Estimated by a model fitted to DFT

estimated r2SCAN+rVV10 predicts that dimolybdenum carbide (101) [Pbcn]/lanthanum monoselenide (100) [Fm-3m] has a work of separation W_sep of 2.1 J m-2.
estimated r2SCAN+rVV10 predicts that yttrium platinum antimonide (100) [F-43m]/tin dioxide (100) [P4_2/mnm] has a work of separation W_sep of 1.76 J m-2.
estimated r2SCAN+rVV10 gives trinickel boride (010) [Pnma]/cobalt(100) [Fm-3m] a work of separation W_sep of 4.94 J m-2.
estimated r2SCAN+rVV10 predicts that V3Ge(110) [Pm-3n]/barium stannate (110) [Pm-3m] (remark: this method failed a lab check: work of separation) has a work of separation W_sep of 3.84 J m-2.
estimated r2SCAN+rVV10 gives P63/mmc Ru(0001) on I4/mmm Dy2O2Te(101) (remark: this method failed a lab check: work of separation) a work of separation W_sep of 1.66 J m-2.
estimated r2SCAN+rVV10 predicts that palladium(100) [Fm-3m]/zinc aluminum selenide (100) [I-4] (remark: this method failed a lab check: work of separation) has a work of separation W_sep of 1.86 J m-2.
estimated r2SCAN+rVV10 gives Pm-3m HoMg(110) on P21/c Co2Al9(001) a work of separation W_sep of 2.64 J m-2.
estimated r2SCAN+rVV10 gives magnesium(10-11) [P6_3/mmc]/magnesium aluminate (110) [Fd-3m] (remark: this method failed a lab check: work of separation) a work of separation W_sep of 1.27 J m-2.
estimated r2SCAN+rVV10 gives the Al-terminated aluminum diboride (0001) (aluminium diboride type)/ruthenium aluminide (110) interface (remark: this method has passed no lab check, and failed one on pairs that react) a work of separation W_sep of 4.27 J m-2.
estimated r2SCAN+rVV10 predicts that HfW2(100) [Fd-3m]/cobalt(111) [Fm-3m] has a work of separation W_sep of 4.53 J m-2.
estimated r2SCAN+rVV10 predicts that molybdenum disilicide (001) [I4/mmm]/K2MgH4(001) [I4/mmm] (remark: this method failed a lab check: work of separation) has a work of separation W_sep of 0.63 J m-2.
estimated r2SCAN+rVV10 gives Cu6Sn5(001) [C2/c]/Zr3O(10-11) [R-3c] a work of separation W_sep of 2.91 J m-2.